Estimates from a network trained on simulations (not calculations):

Within ML-r2SCAN+rVV10, Al(001) bonded to ZrO2(001) (baddeleyite structure) (remark: this method failed a lab check) is found to have an ideal work of separation of 1.3 J/m². Ga(010) bonded to VSi-terminated V3Si(001) (A15 type) was studied in ML-r2SCAN+rVV10 (remark: this method failed a lab check), where its ideal work of separation equals 3.0 J/m². Within ML-r2SCAN+rVV10, Ca(001) on SnO(001) (litharge structure) (remark: this method failed a lab check) is found to have an ideal work of separation of 0.6 J/m². Within ML-r2SCAN+rVV10, Sn(100) bonded to La2SiO5(−101) (X1 oxyorthosilicate type) (remark: this method failed a lab check) is found to have an ideal work of separation of 0.6 J/m². Ag(111) bonded to Ti-terminated Ti5Si3(10−11) (Mn5Si3 type) was studied in ML-r2SCAN+rVV10 (remark: this method failed a lab check), where its ideal work of separation equals 2.4 J/m². Within ML-r2SCAN+rVV10, Ir(001) bonded to V-terminated V2AlC(0001) (211 MAX type) (remark: this method failed a lab check) is found to have an ideal work of separation of 6.6 J/m². RuAl(110) bonded to GeO2(101) (rutile structure) was studied in ML-r2SCAN+rVV10 (remark: this method failed a lab check), where its ideal work of separation equals 2.2 J/m². Au(001) bonded to TiSi-terminated Ti5Si3(10−11) (Mn5Si3 type) was studied in ML-r2SCAN+rVV10 (remark: this method failed a lab check), where its ideal work of separation equals 3.2 J/m². CuPd(110) bonded to V2O5(001) (shcherbinaite type) was studied in ML-r2SCAN+rVV10 (remark: this method failed a lab check), where its ideal work of separation equals 0.9 J/m². Zn(0001) bonded to MgF2(100) (rutile type) was studied in ML-r2SCAN+rVV10 (remark: this method failed a lab check), where its ideal work of separation equals 0.2 J/m². Within ML-r2SCAN+rVV10, V(110) bonded to La2SiO5(100) (X1 oxyorthosilicate type) (remark: this method failed a lab check) is found to have an ideal work of separation of 1.6 J/m². Sb(0001) bonded to Mo-terminated Mo3Si(001) (A15 type) was studied in ML-r2SCAN+rVV10 (remark: this method failed a lab check), where its ideal work of separation equals 1.9 J/m². Nb(110) bonded to CaWO4(112) (scheelite type) was studied in ML-r2SCAN+rVV10 (remark: this method failed a lab check), where its ideal work of separation equals 1.5 J/m². Ni(001) bonded to LaGaO3(120) (orthorhombic perovskite type) was studied in ML-r2SCAN+rVV10 (remark: this method failed a lab check), where its ideal work of separation equals 1.7 J/m². Ba(110) bonded to YTaO4(−111) (M′-fergusonite type) was studied in ML-r2SCAN+rVV10 (remark: this method failed a lab check), where its ideal work of separation equals 0.9 J/m². V(110) bonded to BaF2(111) (fluorite type) was studied in ML-r2SCAN+rVV10 (remark: this method failed a lab check), where its ideal work of separation equals 0.8 J/m². Ni(001) on InTaO4(−111) (wolframite structure) was studied in ML-r2SCAN+rVV10 (remark: this method failed a lab check), where its ideal work of separation equals 1.7 J/m². Within ML-r2SCAN+rVV10, Al(111) bonded to TiSi(110) (FeB type) (remark: this method failed a lab check) is found to have an ideal work of separation of 2.2 J/m². CuAu(101) bonded to BeO(11−20) (wurtzite type) was studied in ML-r2SCAN+rVV10 (remark: this method failed a lab check), where its ideal work of separation equals 0.6 J/m². CoAl(110) bonded to CuAlO2(01−12) (delafossite type) was studied in ML-r2SCAN+rVV10 (remark: this method failed a lab check), where its ideal work of separation equals 1.4 J/m². Within ML-r2SCAN+rVV10, RuAl(110) bonded to MgTiO3(10−14) (ilmenite type) (remark: this method failed a lab check) is found to have an ideal work of separation of 1.3 J/m². Cr(110) bonded to NbB(111) (CrB type) was studied in ML-r2SCAN+rVV10 (remark: this method failed a lab check), where its ideal work of separation equals 4.4 J/m². NiAl(110) bonded to YF3(001) (β-YF3 type) was studied in ML-r2SCAN+rVV10 (remark: this method failed a lab check), where its ideal work of separation equals 0.7 J/m². Hf(0001) on Sn-ended Ti2SnC(0001) (211 MAX structure) was studied in ML-r2SCAN+rVV10 (remark: this method failed a lab check), where its ideal work of separation equals 3.4 J/m². Within ML-r2SCAN+rVV10, Ca(111) bonded to Nb2C(0001) (anti-CdI2 type) (remark: this method failed a lab check) is found to have an ideal work of separation of 2.2 J/m². Pt(111) bonded to YF3(111) (β-YF3 type) was studied in ML-r2SCAN+rVV10 (remark: this method failed a lab check), where its ideal work of separation equals 0.6 J/m². Within ML-r2SCAN+rVV10, Cu(001) bonded to B-terminated AlB2(10−14) (aluminium diboride type) (remark: this method failed a lab check) is found to have an ideal work of separation of 3.0 J/m². Within ML-r2SCAN+rVV10, Ag(111) bonded to Ga2O3(100) (β-gallia structure) (remark: this method failed a lab check) is found to have an ideal work of separation of 0.7 J/m². W(110) bonded to TaSi2(0001) (C40 type) was studied in ML-r2SCAN+rVV10 (remark: this method failed a lab check), where its ideal work of separation equals 5.4 J/m². Fe(110) bonded to ReB2(10−10) (rhenium diboride type) was studied in ML-r2SCAN+rVV10 (remark: this method failed a lab check), where its ideal work of separation equals 5.1 J/m². Within ML-r2SCAN+rVV10, In(101) on MoN(0001) (δ-MoN structure) (remark: this method failed a lab check) is found to have an ideal work of separation of 1.8 J/m². Within ML-r2SCAN+rVV10, NiAl(110) bonded to Nb2C(0001) (anti-CdI2 type) (remark: this method failed a lab check) is found to have an ideal work of separation of 4.3 J/m².